Machine-learning estimates, not calculations

Crystal & Theory & Remark & Work of separation [J/m²] \\
\hline
Ti$_5$Si$_3$ (10$\bar{1}$0) with a La (001) overlayer & estimated r2SCAN+rVV10 & this method has passed no lab check, and failed one on pairs that react & 2.42 \\